Estimates for ideal, clean interfaces

| formula | theory | remark | W$_{sep}$ [J/m2] |
|---|---|---|---|
| P213 PdGa(100) on C2/m Ta2Te3(20-1) | ML-predicted r²SCAN+rVV10 | - | 0.83 |
| tetragonal Nb$_{3}$Si(100) on TaN(10-10) (P-6m2) | ML-predicted r²SCAN+rVV10 | - | 2.65 |
| cubic Pd$_{3}$Sn(110) on cubic OsSi(110) | ML-predicted r²SCAN+rVV10 | this method failed a lab check: work of separation | 3.61 |
| Fm-3m Cs2TeBr6(111) on R-3m CdCl2(0001) | ML-predicted r²SCAN+rVV10 | - | 0.2 |
| tetragonal HfH$_{2}$(101) on rock-salt PaAs(100) | ML-predicted r²SCAN+rVV10 | - | 1.81 |
| perovskite Ti$_{3}$AlN(110) on orthorhombic P$_{2}$O$_{5}$(100) | ML-predicted r²SCAN+rVV10 | this method failed a lab check: work of separation | 3.44 |
| Pm-3n Mo3Ge(110) on P-4m2 InGaAs2(100) [zincblende (110)] | ML-predicted r²SCAN+rVV10 | this method failed a lab check: work of separation | 2.96 |
| cubic LaCd(100) on cubic Laves phase HfMo$_{2}$(100) | ML-predicted r²SCAN+rVV10 | - | 3.56 |
| tetragonal Cs$_{2}$HgO$_{2}$(101) on cubic KZnF$_{3}$(100) | ML-predicted r²SCAN+rVV10 | - | 0.66 |
| Im-3m Li(100) on I4/mcm Fe2B(001) | ML-predicted r²SCAN+rVV10 | - | 2.93 |
| rutile RuO$_{2}$(100) on fcc Pb(111) | ML-predicted r²SCAN+rVV10 | - | 1.16 |
| I4/mmm In(110) on Pnma NiSi(001) | ML-predicted r²SCAN+rVV10 | - | 1.85 |
| TiSi$_{2}$(001) (Cmcm) on hexagonal Mg(0001) | ML-predicted r²SCAN+rVV10 | - | 1.79 |
| P63/mmc Ti2InN(0001) on Fm-3m K2Te(111) | ML-predicted r²SCAN+rVV10 | this method failed a lab check: work of separation | 0.67 |
| orthorhombic P(010) on cubic ZnSe(110) | ML-predicted r²SCAN+rVV10 | - | 0.23 |
| Im-3m Fe(110) on Fm-3m Li2Te(110) | ML-predicted r²SCAN+rVV10 | this method failed a lab check: work of separation | 1.1 |